Estimated by a model fitted to DFT

Within ML-r2SCAN+rVV10, a BaO2(001)/SrMoO4(001) stack is found to have a work of separation of 0.72 J/m². a NaI(110)/LaCrO3(001) stack was studied in ML-r2SCAN+rVV10, where its work of separation equals 0.6 J/m². Within ML-r2SCAN+rVV10, an Ag3Sn(100)/Al4CO4(110) stack (remark: this method failed a lab check: work of separation) is found to have a work of separation of 0.51 J/m². Within ML-r2SCAN+rVV10, a Ti(0001)/Ge(110) stack (remark: this method failed a lab check: work of separation) is found to have a work of separation of 3.3 J/m². Within ML-r2SCAN+rVV10, Fd-3m ZrW2(110) on I4/mcm Ir3Si(110) is found to have a work of separation of 6.64 J/m². Within ML-r2SCAN+rVV10, a CaAg(111)/Ni3Sn4(001) stack is found to have a work of separation of 1.79 J/m². a SrBi2Ta2O9(110)/GdNbO4(010) stack was studied in ML-r2SCAN+rVV10, where its work of separation equals 0.9 J/m². Within ML-r2SCAN+rVV10, a Pt(111)/MnO2(100) stack (remark: this method failed a lab check: work of separation) is found to have a work of separation of 1.35 J/m². an AuZn(110)/PtO2(100) stack was studied in ML-r2SCAN+rVV10 (remark: this method failed a lab check: work of separation), where its work of separation equals 3.13 J/m². a MnAl(001)/Ge(110) stack was studied in ML-r2SCAN+rVV10 (remark: this method failed a lab check: work of separation), where its work of separation equals 2.79 J/m². Within ML-r2SCAN+rVV10, an Os(0001)/AgScO2(01-12) stack (remark: this method failed a lab check: work of separation) is found to have a work of separation of 1.65 J/m². Within ML-r2SCAN+rVV10, a WC(11-20)/SiO2(001) (I-42d) stack (remark: this method failed a lab check: work of separation) is found to have a work of separation of 2.4 J/m². Within ML-r2SCAN+rVV10, a Tb(0001)/ZrN(100) stack is found to have a work of separation of 2.38 J/m². Within ML-r2SCAN+rVV10, a TiAl3(001)/SrTiO3(110) stack (remark: this method failed a lab check: work of separation) is found to have a work of separation of 1.72 J/m². a PtSb(10-10)/AlB2-type YSi2(10-10) stack was studied in ML-r2SCAN+rVV10, where its work of separation equals 1.52 J/m². a Ru(10-10)/PrHg(110) stack was studied in ML-r2SCAN+rVV10, where its work of separation equals 3.53 J/m². Au(111) on W-terminated W2B(001) (CuAl2 type) was studied in ML-r2SCAN+rVV10 (remark: this method has passed no lab check, and failed one on pairs that react), where its work of separation equals 3.94 J/m². P63/mmc Zr2N2S(0001) on P63mc ZnO(0001)A was studied in ML-r2SCAN+rVV10, where its work of separation equals 2.66 J/m². Within ML-r2SCAN+rVV10, Pm-3n V3Ge(100) on Immm V3B4(001) is found to have a work of separation of 4.97 J/m². Sn(100) on MgB2(10−11) (aluminium diboride type) was studied in ML-r2SCAN+rVV10 (remark: this method has passed no lab check, and failed one on pairs that react), where its work of separation equals 1.59 J/m². Within ML-r2SCAN+rVV10, a CuMnAs(001)/tetragonal YSi2(001) stack is found to have a work of separation of 3.48 J/m². Within ML-r2SCAN+rVV10, a TiAl(001)/Li(100) stack is found to have a work of separation of 2.25 J/m². a Cu3Al(100)/Ag3Sn(100) stack was studied in ML-r2SCAN+rVV10, where its work of separation equals 2.16 J/m². Within ML-r2SCAN+rVV10, P-6m2 NbN(10-10) on Pm-3m LaAlO3(110) (remark: this method failed a lab check: work of separation) is found to have a work of separation of 1.6 J/m².